At the ML-r2SCAN level, a (1 0 1) slab of Ag2AuTi (#129) shows an E_vac − EF of 4.1 eV.